Estimates for ideal, clean interfaces

1. Ba2ZnBi2(011) covered by IrGe(011): estimated r²SCAN+rVV10 (remark: this method failed a lab check: work of separation) W_sep 1.6 J/m^2
2. AlInP2(001) [zincblende (100)] covered by fcc Co(111): estimated r²SCAN+rVV10 (remark: this method failed a lab check: work of separation) W_sep 1.81 J/m^2